These calculated values have been blurred a little, so none is exact.

Based on approximate r²SCAN+rVV10, the unrelaxed work of separation W_sep for ML WSSe (Se side down)/IrTe2 is estimated at about 0.23 J/m2.
The average segregation energy per defect that approximate LDA (VASP, on a learned potential's structure, mesh ang: 32) assigns to a Σ9(221) grain boundary in Ir with Si in hole 1 is -1.1 eV.
Density functional theory with approximate r²SCAN+rVV10 puts the work per unit area to separate the interface into two free surfaces for the Pbam Y4C5(110)/P4/nmm ZrSiS(001) interface at about 1.06 J/m2.
Applied to a substitutional B impurity (Al or Ga site) at the AlAs/GaAs(001) interface (areal density 1.56 × 10¹⁴ cm⁻²), approximate HSE gives the segregation energy from bulk GaAs as 0.0 eV.
If approximate HSE is used for Co migration by the interstitial mechanism in WS2 (P63/mmc, bulk 2H, charge +1, unpaired electrons: 2), the resulting migration barrier within the (0 0 1) plane is 0.45 eV.
The approximate HSE data give the migration energy barrier along the [0 0 1] direction for Sb migration by the interstitial mechanism in Si3N4 (P63/m, β-phase, charge -1) as about 0.03 eV.
What does approximate r²SCAN (VASP, relaxed) give for the energy change on segregation from the bulk of the Sb_Si point defect in layer 1 of Si0.5Ge0.5/a-Ti0.62(Si,Ge)0.38 interface sample 3 (site 1, coordination environment: 3 Ti, 2 Ge, 1 Si)? about -1.58 eV.
[approximate r²SCAN] The migration barrier within the (0 0 1) plane for Sb migration by the interstitial mechanism in BN (P63/mmc, hexagonal, charge -1) (remark: The lowest form's or the saddle's largest moves, in the smaller cell and then in HSE06, add up to over 0.8 Å, so HSE06's value is less sure) is 0.35 eV.
For the valence band offset (bottom layer relative to the top layer) of a ScOBr/In2Se3-tet heterobilayer (remark: this method failed a lab check: barrier for holes), approximate r²SCAN+rVV10 with HSE06 band edges yields about 1.89 eV.
Note that the approximate HSE site energy w.r.t. the main interface site (substituting for In, 1st InP atomic layer) for a substitutional Be impurity (Ga or In site) at the In0.5Ga0.5As/InP(001) interface (areal density 1.43 × 10¹⁴ cm⁻²) is 0.12 eV.
With approximate HSE06+SOC, the energy change on segregation from the bulk for Se substituting for Si in plane 5 (site 8, 4 Si neighbors) at the a-Ti0.50Si0.50/Si interface, wide sample 1 is about -0.07 eV.
Within the approximate r²SCAN approximation, the migration barrier within the (0 0 1) plane for Fe migration by the interstitial mechanism in BeO (P63mc, wurtzite, charge 0, unpaired electrons: 2) takes the value 0.5 eV.
